Estimated by a model fitted to DFT

## P-3m1 Ta2C(01-11) on P-3m1 SrMg2Sb2(0001)
surrogate r2SCAN+rVV10 results
remark: this method failed a lab check: work of separation
separation work: 1.58 J/m2

## AgInSe<sub>2</sub> (110) [I-42d] covered by Xe (110) [Fm-3m]
surrogate r2SCAN+rVV10 results
separation work: 0.22 J/m2

## Sr (111) in contact with Li<sub>2</sub>CO<sub>3</sub> (001) (zabuyelite structure)
surrogate r2SCAN+rVV10 results
remark: this method failed a lab check: a work of adhesion's change between two substrates
ideal work of separation (W<sub>sep</sub>): 0.52 J/m2

## Pb (111) in contact with PtCoO<sub>2</sub> (01−12) (delafossite structure)
surrogate r2SCAN+rVV10 results
remark: this method has passed no lab check, and failed one on pairs that react
ideal work of separation (W<sub>sep</sub>): 1.32 J/m2